Predictions of a model fitted to DFT for known or invented materials:

ML-r2SCAN+U predicts that Cs2LaYO4 (P212121, #19) has a frequency of the uppermost LO branch as q → 0 of 569 cm-1.
ML-DFT (r2SCAN) predicts that Y2PSeF (C2/m, #12) has a frequency of the uppermost LO branch as q → 0 of 418 cm-1.
ML-r2SCAN+U predicts that SrSnF5 (C2/c, #15) has a frequency of the uppermost LO branch as q → 0 of 575 cm-1.
ML-r2SCAN+U gives SrCrF4 (I4/mcm, #140) a frequency of the uppermost LO branch as q → 0 of 547 cm-1.
ML-r2SCAN+U+rVV10 gives CoAs2S2O4F12 (P-1, #2) a frequency of the uppermost LO branch as q → 0 of 1208 cm-1.
ML-r2SCAN+U predicts that CsVF3 (Pm-3m, #221) has a frequency of the uppermost LO branch as q → 0 of 472 cm-1.
ML-DFT (r2SCAN) gives ZrFePo (F-43m, #216) a frequency of the uppermost LO branch as q → 0 of 285 cm-1.
ML-DFT (r2SCAN) predicts that Mn2Zr3O8 (C2/m) has a frequency of the uppermost LO branch as q → 0 of 689 cm-1.
ML-r2SCAN+rVV10 gives GaPO4 (P-1) a frequency of the uppermost LO branch as q → 0 of 1260 cm-1.
ML-DFT (r2SCAN) gives Sc4N2S3 (C2/m, #12) a frequency of the uppermost LO branch as q → 0 of 780 cm-1.
ML-r2SCAN+U predicts that MgMnP4O12 (C2/c, #15) has a frequency of the uppermost LO branch as q → 0 of 1370 cm-1.
ML-r2SCAN+rVV10 predicts that Cs2PdI2Cl4 (I4/mmm) has a frequency of the uppermost LO branch as q → 0 of 341 cm-1.
ML-DFT (r2SCAN) predicts that SrSi6N8 (Imm2, #44) has a frequency of the uppermost LO branch as q → 0 of 1181 cm-1.
ML-r2SCAN+U predicts that Na23TiMn3O24 (P21/m, #11) has a frequency of the uppermost LO branch as q → 0 of 756 cm-1.
ML-r2SCAN+U predicts that Ba4CdF10 (P1, #1) has a frequency of the uppermost LO branch as q → 0 of 373 cm-1.
ML-r2SCAN+rVV10 gives CsRbGeCl6 (Ibam, #72) a frequency of the uppermost LO branch as q → 0 of 370 cm-1.
ML-DFT (r2SCAN) gives NaLi7Mg8N8 (C2) a frequency of the uppermost LO branch as q → 0 of 711 cm-1.
ML-r2SCAN+rVV10 predicts that HgGa2F6 (Fd-3m, #227) has a frequency of the uppermost LO branch as q → 0 of 589 cm-1.
ML-DFT (r2SCAN) gives CaAs2O6 (P-31m, #162) a frequency of the uppermost LO branch as q → 0 of 780 cm-1.
ML-DFT (r2SCAN) gives alpha-Mg3As2 a frequency of the uppermost LO branch as q → 0 of 328 cm-1.
ML-DFT (r2SCAN) predicts that NbSb31O48 (P1, #1) has a frequency of the uppermost LO branch as q → 0 of 783 cm-1.
ML-DFT (r2SCAN) predicts that SnPO4 (C2/m, #12) has a frequency of the uppermost LO branch as q → 0 of 1219 cm-1.
ML-DFT (r2SCAN) gives Ca2V2ZnO8 (Cm, #8) a frequency of the uppermost LO branch as q → 0 of 952 cm-1.
ML-r2SCAN+rVV10 gives AlSiNSeF2 (P21/c) a frequency of the uppermost LO branch as q → 0 of 1072 cm-1.